Estimates, from a fitted model

Columns: ML-estimated forbidden gap [electron volts]; ML-estimated thermal conductivity [W/(cm K)]; ML-estimated highest zone-centre phonon frequency [cm⁻¹]
LiZnPSe₄ 2.4 0.020 450
Tb₃Fe₀.₁Ga₀.₈Al₀.₈S₇ 2.2 0.013 440
EuAl₃B₄O₁₂ 3.3 0.09 1300
Cs2CdGe3Te8 1.1 0.0049 260
Rb3Ge2Bi3As2S15 1.9 0.0057 450
LuVS₄ 1.4 0.025 460
CsGe₃Pt₂Br₁₇ 2.0 0.0052 300
IrSbSe₀.₉₅Te₀.₀₅ 1.0 0.069 250